Surrogate-model predictions

At the ML-predicted r2SCAN+rVV10 level, Cmc2_1 Gd3GaO6(110) on Fm-3m SrF2(111) shows a work of separation of 0.9 J/m². According to ML-predicted r2SCAN+rVV10, Im-3m Cr(110) on R-3m HgIn(11-20) has a work of separation of 2.3 J/m². At the ML-predicted r2SCAN+rVV10 level, P-6m2 MoC(11-20) on Fm-3m VN(100) shows a work of separation of 3.5 J/m². According to ML-predicted r2SCAN+rVV10, I4/mcm Cr5B3(001) on P-31m PbSb2O6(10-12) (remark: this method failed a lab check: work of separation) has a work of separation of 3.8 J/m². According to ML-predicted r2SCAN+rVV10, P2_1/c MoO2(010) on I4/mmm Sr3Ti2O7(001) (remark: this method failed a lab check: work of separation) has a work of separation of 1 J/m². According to ML-predicted r2SCAN+rVV10, Pm-3m NdCd(110) on I-42m Cu2CdSnTe4(101) (remark: this method failed a lab check: work of separation) has a work of separation of 1.7 J/m². According to ML-predicted r2SCAN+rVV10, Fm-3m Ag(111) on Pm-3m YZn(100) has a work of separation of 2.4 J/m². At the ML-predicted r2SCAN+rVV10 level, Pnma GeSe(100) on I-42d CuInTe2(001) shows a work of separation of 0.3 J/m². According to ML-predicted r2SCAN+rVV10, Cmcm Gd3NbO7(100) on F-43m CuI(110) has a work of separation of 0.8 J/m². According to ML-predicted r2SCAN+rVV10, P6/mmm NbAu2(10-11) on Fm-3m CaO(100) (remark: this method failed a lab check: work of separation) has a work of separation of 1.2 J/m². According to ML-predicted r2SCAN+rVV10, Cmc2_1 Ge2ON2(110) on P2_1/m TiS3(001) has a work of separation of 0.4 J/m². According to ML-predicted r2SCAN+rVV10, the interface between Au(111) and TiAl-terminated Ti3AlN(111) (antiperovskite type) (remark: this method has passed no lab check, and failed one on pairs that react) has a work of separation of 3.3 J/m². According to ML-predicted r2SCAN+rVV10, P6_3/mmc V2AlC(0001) on Fm-3m ZrN(100) has a work of separation of 2.8 J/m². At the ML-predicted r2SCAN+rVV10 level, P6_3/mmc Ti2GaC(10-10) on Immm Nb3B4(001) shows a work of separation of 4.2 J/m². According to ML-predicted r2SCAN+rVV10, P6_3/mmc Pt2B(0001) on Fm-3m Co2MnGe(111) has a work of separation of 4.2 J/m². According to ML-predicted r2SCAN+rVV10, Pm-3m BaZrO3(100) on Fm-3m NaCl(100) has a work of separation of 0.6 J/m². At the ML-predicted r2SCAN+rVV10 level, P-3m1 TiS2(0001) on Fm-3m CdF2(111) shows a work of separation of 0.3 J/m². According to ML-predicted r2SCAN+rVV10, Pnnm NiSb2(010) on Fm-3m LuS(100) has a work of separation of 1.4 J/m². At the ML-predicted r2SCAN+rVV10 level, P6_3/mmc Mg(0001) on Pm-3n Nb3Au(110) shows a work of separation of 2.7 J/m². According to ML-predicted r2SCAN+rVV10, Fm-3m Rh(111) on Pnma MoGe2(001) has a work of separation of 4.3 J/m². At the ML-predicted r2SCAN+rVV10 level, I4/mmm Mn3Ga(001) on Pm-3n V3Sb(100) shows a work of separation of 3.6 J/m². At the ML-predicted r2SCAN+rVV10 level, Cmce P(010) on P-4m2 CdZnTe2(100) [zincblende (110)] shows a work of separation of 0.3 J/m². At the ML-predicted r2SCAN+rVV10 level, P6_3/mmc MnSb(10-10) on Fd-3m Mg2GeO4(110) (remark: this method failed a lab check: work of separation) shows a work of separation of 1.7 J/m². At the ML-predicted r2SCAN+rVV10 level, F-43m GaP(110) on F-43m ZnSe(110) shows a work of separation of 1.5 J/m². According to ML-predicted r2SCAN+rVV10, Cmcm BaPd(010) on R-3m TlSbTe2(11-20) (remark: this method failed a lab check: work of separation) has a work of separation of 1.3 J/m². According to ML-predicted r2SCAN+rVV10, Pm-3m ThRh3(111) on I4_1/amd Sn(100) has a work of separation of 3 J/m². According to ML-predicted r2SCAN+rVV10, Pm-3m TiTc(100) on Fddd TiSi2(111) has a work of separation of 4.8 J/m². At the ML-predicted r2SCAN+rVV10 level, Fm-3m TbAs(100) on Pc Ag2ZnSiS4(010) (remark: this method failed a lab check: work of separation) shows a work of separation of 0.6 J/m². According to ML-predicted r2SCAN+rVV10, Fm-3m Co2MnSn(100) on Fm-3m GdSb(100) has a work of separation of 2.8 J/m². According to ML-predicted r2SCAN+rVV10, Pm-3m SrHg(100) on R-3m Ba2NF(10-14) (remark: this method failed a lab check: work of separation) has a work of separation of 1 J/m². According to ML-predicted r2SCAN+rVV10, I4/mmm VNi3(001) on R-3m KLaTe2(10-14) (remark: this method failed a lab check: work of separation) has a work of separation of 1.6 J/m². At the ML-predicted r2SCAN+rVV10 level, P-62m Pt2Ge(10-10) on Pnma Ca2GeO4(100) (remark: this method failed a lab check: work of separation) shows a work of separation of 1.1 J/m².